Machine-learning estimates for known or invented materials (not calculations).

According to ML-r2SCAN meta-GGA, a TmZr$_2$Pb(1 1 2) slab (Cmcm) has an electron work function of 3.76 eV.
At the ML-r2SCAN meta-GGA level, a Zr$_3$Os$_5$Ge$_2$(11$\bar{2}$0) slab (R$\bar{3}$m) shows a surface energy per unit area of 2.26 J/m².
At the ML-r2SCAN meta-GGA level, the interface between Lu$_3$Zn and amorphous Al$_2$O$_3$ (remark: a learned potential made the glass) shows an ideal work of separation with unrelaxed surfaces of 3.99 J/m².
At the ML-r²SCAN+rVV10 level, MgZrTe3 (R-3) shows a conduction-band effective mass of 0.87 m_e.
According to ML-r2SCAN meta-GGA, W/GaSb(001) has a γ$_{int}$ of 1.87 J/m².
At the ML-r2SCAN meta-GGA level, the (11-21) surface of ZnHg3S8 (P31m) (from the bulk band edges) shows an ionisation energy of 5.74 eV.
At the ML-r²SCAN+rVV10 level, the (131) surface of Sc2GeBi (Cmcm) shows an electron work function of 4.05 eV.
At the ML-r2SCAN meta-GGA level, the interchange of one P atom and one O atom in Y$_3$Mo(PO$_4$)$_4$ (P1) (charge: 0) shows a formation energy of a pair of neighbouring anti-site defects of 7.44 eV.